Re₃Lu on an a-Al₂O₃ substrate by ML-DFT (r2SCAN) (remark: a learned potential made the glass) => unrelaxed W_sep 2.9 J m-2
cubic SrTe(100)/hexagonal AlN(112̄0) interface by ML-r2SCAN+rVV10 with HSE06 band edges => valence band step from AlN to SrTe 1.9 eV
CaAg₇Pd₄Pt₄ (space group No. 6) by ML-DFT (r2SCAN) => K0 142 GPa
Si0.78125Ge0.21875/GaP0.75Sb0.25 on GaAs(001) by ML-HSE06 + spin-orbit coupling (remark: this method failed a lab check) => valence band step from GaP₀.₇₅Sb₀.₂₅ to Si₀.₇₈₁₂₅Ge₀.₂₁₈₇₅ 0.0 eV
interface of InP with ZnMgSe (Zn fraction 0.25), pseudomorphic on InP(001) by ML-HSE06 + spin-orbit coupling (remark: this method failed a lab check) => valence band step from Zn₀.₂₅Mg₀.₇₅Se to InP 1.1 eV
amorphous Si22Te68Se10 by ML-r2SCAN with HSE06's shift (remark: a learned potential made the glass; this method failed a lab check) => predicted optical gap E_opt from Tauc extrapolation 0.9 eV
Sr₄BaAl₃ (space group No. 166) by ML-DFT (r2SCAN) => modulus of elasticity in shear 15 GPa
TiFe₂N(110) surface (space group No. 62) by ML-DFT (r2SCAN) => E_surf 2.1 J m-2